Surrogate-model predictions for materials that may not exist.

Calculations on aluminum incorporated on the magnesium sublattice (AlMg) in SnMg4As2Se3 (space group I-4m2) with ML-r2SCAN with HSE06 band edges (remark: further charges may be stable) yield a (0/+) CTL above the VBM of 1.65 eV.